Mg4Ti [R-3m]
functional: ML-DFT (r2SCAN)
bulk modulus: 49 GPa

Ga2Sc8Te5Zn3 [Ama2]
functional: ML-DFT (r2SCAN)
bulk modulus: 70 GPa

Au3Sc [I4/mmm]
functional: ML-DFT (r2SCAN)
bulk modulus: 134 GPa

Al2Bi4Cu27Sn24 [C2/m]
functional: ML-DFT (r2SCAN)
bulk modulus: 82 GPa